Estimates, from a fitted model

# ML-estimated shear modulus [GPa]; ML-estimated CTE [10⁻⁶/K]; ML-estimated atomic volume [Å³]; ML-estimated maximum zone-centre phonon frequency [cm⁻¹]; ML-estimated Debye temperature [kelvins]
RuPd is 110, 9.1, 14.10, 219, 406
Gd2InFeO6 is 72, 9.0, 12.44, 650, 431
Cu₂Cl₁.₂H₀.₈O (Fddd) is 13, 14.7, 14.77, 1828, 212
AgLaTe₂ is 21, 14.4, 30.2, 142, 188
Re₂GeC (P6₃/mmc) is 110, 6.9, 12.51, 655, 327
Gd₃Sb₃Mo₂O₁₈ is 49, 7.5, 13.29, 898, 379
Ni₄AlGd is 63, 11.5, 14.11, 353, 365
BaGeS₃ is 16, 13.9, 26.7, 449, 227
As₆MgSn₈ is 30, 15.9, 24.7, 200, 237
Ta₂GeP (P6₃/mmc) is 100, 7.9, 16.04, 425, 364
Ho₂CaB₂O₇ is 64, 7.2, 11.61, 1261, 493
K4Mg2ReH15 is 17, 29.2, 12.68, 1775, 357
Cu1.08Mn0.93As0.297Sb0.693 is 33, 17.6, 17.15, 226, 246
Zr₃GeC₂ is 120, 7.5, 15.05, 600, 560
Ba₃SiAs₆Os₆O₂₆ is 30, 9.1, 14.56, 918, 280
LuBr3 is 9, 22.3, 33.2, 209, 136
Sn₅CrO₈ (P2₁/c) is 31, 11.5, 16.08, 749, 302
As₆InSbSn₃Zn₃ is 30, 7.8, 25.9, 246, 260
Pt₂SnAl is 54, 10.5, 17.32, 290, 252
CaTe₆ is 12, 19.1, 33.8, 175, 145
Ni₄Ge₈.₁Sn₃.₉ is 44, 14.5, 17.70, 253, 303
ScSi₀.₅Ge₀.₅ is 67, 11.5, 18.65, 365, 464
Nb₃ScCa₆O₁₅ is 67, 10.5, 12.73, 817, 537
SnSc₃ is 38, 12.6, 23.1, 247, 312